Machine-learning estimates for materials that may not exist (not simulated directly):

Ni2Zr7O16 (I41/amd, tetragonal)
functional: ML-r2SCAN+U
energy separation to the next valence band of the same spin: 0.03 eV

Pr2Co3Cu2S6O30 (P-1, triclinic), temperature: 300 K
functional: ML-r2SCAN+U
heat-capacity-weighted anharmonic linewidth-to-frequency ratio in percent: 4.0

La2NiZn3 (Pmm2, orthorhombic)
functional: ML-r2SCAN meta-GGA
worst-axis resistivity scaling figure of merit ρ_0 × λ: 19 ×10⁻¹⁶ Ω m²

RbBiO3 (Pnma, orthorhombic)
functional: ML-r2SCAN meta-GGA
V/N: 18 A^3/atom